Estimates, from a fitted model

For each compound: ML-estimated θ_D [kelvins]; ML-estimated room-temperature thermal conductivity [W/(m K)]; ML-estimated bulk modulus K [GPa]
V2SbC: 396, 23, 168
Pr0.9604Y0.0196Sb0.81Te1.21: 218, 7.9, 61
Cr1.51Pt1.49: 390, 45, 215
NbYZr: 227, 14, 77
MgCo2As2: 317, 16, 92
Mo0.9Ga0.1: 432, 43, 253
SbAu3S4: 143, 1.1, 34.8
OsGe2: 383, 6.1, 193
YSbCu: 312, 4.6, 73
AgZn2InS4: 266, 2.2, 63
MnTaTi: 336, 14, 178
SrRu2Ge2: 290, 18, 82
Eu3Cr7: 258, 4.4, 61
Ni0.73Fe0.27: 465, 140, 183
Zr2Ni0.38Fe0.62: 238, 7.0, 101
Mo5P0.73B2.27: 498, 24, 285
TiNbCoC3: 686, 17, 268
Sr3Ta2ZnO9: 364, 2.3, 150
CoGePt: 271, 5.4, 209
GdAl3Pd: 353, 24, 93
LiLaIr: 184, 12, 72
PdSiF6: 368, 4.0, 30.5
Co0.85Pt0.06V1.94S4: 383, 3.1, 93
Ca2MnSbS6: 277, 1.2, 43.4